# Machine-learning estimates for real and hypothetical materials (not simulated directly)

ML-r2SCAN run on Mg2Ni3Au3 [Pmmm] finished: elastic stiffness constant C66 = 78.1 GPa